Estimated by a model fitted to DFT

| Crystal | Functional | Work of separation [J/m²] |
|---|---|---|
| Im-3m Fe(100) on P63/mmc Pt2B(10-10) | ML-estimated r2SCAN+rVV10 | 4.18 |